A fitted model's guesses for real and hypothetical materials (not simulated directly)

Calculations on amorphous Se0.61Te0.18Ge0.09Sb0.06Si0.06 with ML-HSE06 (remark: a learned potential made the glass) yield an estimated bandgap without tail states of 1.90 eV.

With ML-r2SCAN, we obtain for the (100) surface of Na3Ca2AmO6 [C2/m] an ionization energy of 3.44 eV.